Formula	Method	Mass per unit volume [g/cm³]
amorphous Sc64Si36 oxynitride with 17% N	an ML model of a learned potential	3.40
amorphous As30Ge17Ga9S44	an ML model of a learned potential	3.59